Machine-learned estimates follow: all values approximate what the named method would give, and none is a calculation or measurement. Some random noise has been added.

For a vacancy of O next to Li on Sn's site in alpha-SnO (P4/nmm), ML-predicted HSE06 hybrid DFT gives the pairing energy (neutral pair from neutral constituents, positive if bound) as 1.7 eV.
For reference, the ML-predicted HSE06 hybrid DFT association energy (> 0 is attractive) for neutral defects for the Br-Li pair ($\mathrm{Br_{O}}$–$\mathrm{Li_{i}}$) in quartz-type germanium dioxide is -0.17 eV.
[ML-predicted HSE06 hybrid DFT] The binding energy (positive if they attract) (between neutral defects) for the (Bi$_{\mathrm{S}}$ + W$_{\mathrm{i}}$) complex in zinc blende ZnS (F$\bar{4}$3m, #216) is 3.2 eV.
In the case of the (N_As + Hfᵢ) complex in cubic boron arsenide (F-43m), the association energy (positive if bound) for neutral pair from neutral constituents from ML-predicted HSE06 hybrid DFT is 2.68 eV.
Note that the ML-predicted HSE06 hybrid DFT binding energy (positive if they attract) (between neutral defects) for the v_As-Li_In associate in CuAu-I ordered In₀.₅Ga₀.₅As (#115, ordered alloy structure) is 1.4 eV.
Method: ML-predicted HSE06 hybrid DFT; property: binding energy Eb (positive = bound) for neutral defects; structure: Bi on Ti's site next to Se on O's site in anatase TiO2 (I41/amd); value: about 0.9 eV.
The entry for N(O)–Mo(i) in A-lanthana records the ML-predicted HSE06 hybrid DFT pair binding energy (isolated defects minus complex) for neutral pair from neutral constituents as 4.20 eV.
The ML-predicted HSE06 hybrid DFT value of the binding energy of the complex for neutral defects (positive = bound) for the As(O)–Hf(i) center in ordered Hf0.5Zr0.5O2 (Pc, no. 7, chemically ordered alloy) is 3.9 eV.
Using ML-predicted HSE06 hybrid DFT, we find that the binding energy E_b (> 0 is attractive) for neutral defects for a Si atom occupying a Ce lattice site complexed with interstitial H (Si_Ce–Hᵢ) in ceria (ceric oxide) (Fm3̄m) is about 2.1 eV.
Here the pair binding energy (neutral pair from neutral constituents, isolated defects minus complex) for Mo$_{Ga}$–Pt$_{i}$ in zinc-blende gallium monoarsenide is given by ML-predicted HSE06 hybrid DFT as about 1.84 eV.
With ML-predicted HSE06 hybrid DFT, the binding energy for neutral pair from neutral constituents (positive = bound) for interstitial Cl next to interstitial Cr in zinc-blende GaP (F-43m) is about 1.7 eV.
Density functional theory with ML-predicted HSE06 hybrid DFT puts the E_b (neutral defects, energy cost of separating the pair) for a Se vacancy defect next to Br on the Se site in zinc-blende ZnSe (F-43m, #216) at about 0.60 eV.
The ML-predicted HSE06 hybrid DFT pairing energy (neutral defects, energy cost of separating the pair) for the Ca-C pair (Ca(In)–Cᵢ) in zinc-blende InP is about 1.25 eV.
The entry for a complex of Cl at an interstitial site and Nb at an interstitial site in monoclinic ZrO2 records the ML-predicted HSE06 hybrid DFT binding energy (positive if they attract) (between neutral defects) as 3.82 eV.
With ML-predicted HSE06 hybrid DFT, the pairing energy (neutral pair from neutral constituents, positive = bound) for a pair made of a sulfur-site vacancy and a phosphorus substitutional on molybdenum in molybdenite (molybdenum(IV) sulfide) (P6_3/mmc) is 2.29 eV.
